Y2O3 in P-3m1, no. 164, substitutional Mg impurity at the Y site (Mg_Y) by ML-r²SCAN with HSE06 band edges (remark: further charges may be stable) => transition level ε(0/−1) measured from the VBM 0.98 eV
Bi2GaRuO6 in R3, at 300 K by ML-r²SCAN+U => lattice thermal conductivity κl in the absence of isotopic disorder 3.3 W m⁻¹ K⁻¹
Mg2Co(SO4)2·2H2O in P-1 by ML-r²SCAN+U => estimated Eg 3.83 eV
monolayer Bi2Se3 on ZrC(100) by ML-r²SCAN+rVV10 with HSE06 band edges (remark: this method failed a lab check) => electron injection barrier -0.85 eV
thallium(0001) coating on tin dioxide (100) by ML-r²SCAN+rVV10 with HSE06 band edges => electron injection barrier -0.70 eV
orthorhombic Ta5B6(111)/tetragonal Si3Ge(112) [diamond structure (110)] contact by ML-r²SCAN+rVV10 with HSE06 band edges (remark: this method failed a lab check) => electron injection barrier 0.36 eV
ordered HfGe0.5Sn0.5 in Pmc21, no. 26 by ML-r²SCAN => estimated Eg 0.00 eV
Ag3CSeO3 in R3c, no. 161, C antisite on the O site (C_O) by ML-DD-RSH-CAM (remark: further charges may be stable) => transition level ε(0/−1) measured from the VBM 1.45 eV
V3B2 on H-terminated diamond(110) by ML-r²SCAN with HSE06 band edges (remark: this method failed a lab check) => electron injection barrier 4.81 eV
Ca2TiGeSi2O10 in P-1, no. 2, substitutional Gd impurity at the Ca site (Gd_Ca) by ML-DD-RSH-CAM (remark: further charges may be stable; 4f levels left out) => transition level ε(0/−1) measured from the VBM 5.98 eV
LuIn4 in I4/m by ML-PBEsol+SOC => ρ(300 K) 17.7 μΩ cm
CoBe2O3 in Imm2, no. 44 by ML-r²SCAN => modulus of elasticity in shear 100 GPa
In0.9375Al0.0625As0.75Sb0.25/In0.9375Ga0.0625P on InP(001) by ML-HSE06+SOC (remark: this method failed a lab check) => Ev(In0.9375Al0.0625As0.75Sb0.25) - Ev(In0.9375Ga0.0625P) 0.87 eV
Ge/In0.125Al0.25Ga0.625P on GaAs(001) by ML-HSE06+SOC (remark: this method failed a lab check) => Ev(Ge) - Ev(In0.125Al0.25Ga0.625P) 1.05 eV
Ag0.5K0.5TaO3/potassium niobate heterostructure on a (001) KTaO3 substrate by an ML model of a dielectric-dependent hybrid+SOC (remark: this method failed a lab check) => Ec(KNbO3) - Ec(K0.5Ag0.5TaO3) -0.75 eV
Sr2V2O7 in P21/c, no. 14 by ML-HSE06 => high-frequency relative permittivity 3.19